ML-DFT (r2SCAN) gives MnVSiBiSb (Pm) a modulus of elasticity in shear of 34.1 GPa.

ML-DFT (r2SCAN) predicts that Sr3Zn (Pm-3m) has a modulus of elasticity in shear of 9.8 GPa.

ML-DFT (r2SCAN) gives ScZrAgGa (F-43m) a modulus of elasticity in shear of 33.1 GPa.

ML-r2SCAN+U+rVV10 gives K4MnCo4(CO3)8·8H2O (P-1) a modulus of elasticity in shear of 13.4 GPa.